Estimated by a model fitted to DFT

Compound; Theory; Remark; Work of separation per unit area [J/m^2]
cubic CdSe(110) covered by tetragonal CdZnTe2(001) [zincblende (100)]; ML-r2SCAN+rVV10; -; 0.43
I4/mmm Pt2Si(100) on Fd-3m ZnRh2O4(100); ML-r2SCAN+rVV10; this method failed a lab check: work of separation; 2.15
tetragonal AlInP2(001) [zincblende (100)] covered by tetragonal Ba2CaWO6(001); ML-r2SCAN+rVV10; -; 1.35
cubic Li2S(110) covered by tetragonal MgSiAs2(101); ML-r2SCAN+rVV10; -; 0.68